Estimates from a network trained on simulations for real and hypothetical materials.

- Ca2PdO4 [Pbam, #55], point defect Y_Ca: ML-hybrid DFT (HSE06) (remark: further charges may be stable) donor level (1+/0) above E_v 1.71 eV
- Ca2ZrTiSi2O10 [P-1, #2], point defect La_Ca: ML-r2SCAN with HSE06 band edges (remark: further charges may be stable) donor level (1+/0) above E_v 3.93 eV
- CsTeSe3 [P21/c, #14], point defect F_Se: ML-hybrid DFT (HSE06) (remark: further charges may be stable) donor level (1+/0) above E_v 0.28 eV
- Cd2SnSP4 [I-4, #82], point defect Vac_P: ML-r2SCAN with HSE06 band edges (remark: further charges may be stable) donor level (1+/0) above E_v 0.72 eV